# ML estimates for possibly hypothetical materials (not calculations)

With ML-r2SCAN with HSE06 band edges, we obtain for an Y vacancy defect in Y3AgGeSe7 (P63) (optimal growth conditions for forming the defect) (remark: further charges may be stable) a defect formation energy at mid-gap of 1.33 eV.
Calculations on VTeCl3OF4 (Cm) with ML-r2SCAN+rVV10 yield an enthalpy of formation of -2.02 eV per atom.
With ML-r2SCAN+rVV10 with HSE06 band edges, we obtain for tetragonal InGaAs2 (100) [zincblende (110)]/cubic GeTe (110) a hole barrier from InGaAs2 into GeTe of -0.59 eV.
With ML-DD-RSH-CAM, we obtain for a Li atom occupying a Be lattice site in Zn3BeO4 (Pmn21) (remark: further charges may be stable) an ε(0/−) − E_v of 1.59 eV.
Calculations on an As atom occupying a Cr lattice site in chromium(VI) oxide (Ama2) with ML-hybrid DFT (HSE06) (remark: further charges may be stable) yield an ε(+/0) − E_v of 1.64 eV.
Calculations on Sc4GeAs2Se (P2/m) with ML-r2SCAN+rVV10 yield an estimated bandgap energy of 0.00 eV.
Calculations on CuZnVO4 (Imma) with ML-r2SCAN+U yield a low-frequency dielectric constant of 27.8.
Calculations on Te2Mn3Al(0001) (R-3m) with ML-DFT (r2SCAN) yield a surface energy per unit area of 0.17 J m⁻².
Calculations on the Nb/N-terminated diamond (001) contact with ML-DFT (r2SCAN) yield an interfacial energy γ of 1.66 J m⁻².
With ML-r2SCAN with HSE06 band edges, we obtain for Sr5Ge3 on AlGaN2(0001) (remark: this method failed a lab check) an n-SBH of 0.92 eV.
Calculations on amorphous Si0.67Al0.33OxNy (N/(N+O) = 0.36) with ML-DFT (r2SCAN) (remark: a learned potential made the glass) yield an ε(0) of 6.92.
With ML-DFT (r2SCAN), we obtain for CsCeF5 (C2/c) an effective mass of holes of 9.7 mₑ.
With ML-DFT (r2SCAN), we obtain for a neutral Pb vacancy defect in SrCdPb (P63mc) (μ_Pb at the Pb-rich limit) a ΔE_f of 1.88 eV.
Calculations on Hf2VN4 (P63/mmc) with ML-DFT (r2SCAN) yield an unscreened plasma frequency of 1.87 eV.
Calculations on Nb4MnSi3 (I4/mcm) with ML-DFT (r2SCAN) yield a bulk modulus of 188 GPa.
With ML-r2SCAN+rVV10, we obtain for the (110) surface of BeCd2Te3 (Imm2) (from the bulk band edges) an IP of 5.43 eV.
With ML-DFT (r2SCAN), we obtain for amorphous B0.62H0.18Si0.1C0.1 (ρ = 2.239 g/cm³) (remark: a learned potential made the glass) an ε(0) of 14.7.
Calculations on ordered Sn0.125Si0.875O2 (P3121) with ML-HSE06, on the structure from r2SCAN yield a high-frequency dielectric constant (HSE06) of 2.39.
With ML-r2SCAN+rVV10, we obtain for the (001) surface of Zr4O5N2 (P21) an IP of 6.49 eV.
Calculations on amorphous S48Sb12As10Te30 with ML-r2SCAN+D3 (remark: a learned potential made the glass) yield an estimated bandgap energy with band tails omitted of 1.22 eV.
Calculations on W2Ga4Ge (P4/mbm) with ML-r2SCAN+rVV10 yield an unscreened plasma frequency of 2.91 eV.
With ML-DFT (r2SCAN), we obtain for TiAlAs (P4/nmm) a shear modulus of elasticity of 64 GPa.
With ML-hybrid DFT (HSE06), we obtain for La2SnO5(01-1) (P-1) (from the bulk band edges) an IP of 6.69 eV.
Calculations on the cubic TaN (100)/cubic RbGeI3 (100) interface with ML-r2SCAN+rVV10 with HSE06 band edges (remark: this method failed a lab check) yield an n-SBH of 0.30 eV.
With ML-DFT (r2SCAN), we obtain for La2Sb on InAs(110) an interfacial energy γ of -1.56 J m⁻².
Calculations on ML α-In2Se3 (tetrahedral In down) supported on W (100) with ML-r2SCAN+rVV10 with HSE06 band edges (remark: this method failed a lab check) yield an n-SBH of 0.40 eV.
Calculations on K2Lu2US6 (C2/m) with ML-hybrid DFT (HSE06) yield an estimated bandgap energy of 2.75 eV.
With ML-DFT (r2SCAN), we obtain for Y4ThN4 (R-3m) an enthalpy of formation of -1.68 eV per atom.
Calculations on LaSnSbO6 (P312) with ML-DD-RSH-CAM with spin-orbit coupling yield an estimated bandgap energy of 6.69 eV.
Calculations on rhombohedral SrNiF6 (11-20)/cubic Ge (100) with ML-r2SCAN+rVV10 with HSE06 band edges yield a hole barrier from SrNiF6 into Ge of -3.49 eV.
Calculations on amorphous S39Sb61 with ML-r2SCAN+rVV10 (remark: a learned potential made the glass) yield an energy of formation of -0.06 eV per atom.
Calculations on Fe8Ga3O16 (Cmc21) with ML-r2SCAN+U yield an enthalpy of formation of -1.77 eV per atom.